Machine-learning estimates, not calculations

At the ML-predicted HSE06 level, O at an interstitial site adjacent to Na substituting for Ga in beta-Ga2O3 [C2/m] (remark: shallow levels aren't counted) shows a location of ε(-2/-4) above the valence band edge of 3.91 eV.